Approximate values from a learned model for real and hypothetical materials

[ML-DFT-PBEsol] Pd8Ga3Rh (space group P2/m): electron-phonon resistivity at 300 K = 16 μΩ cm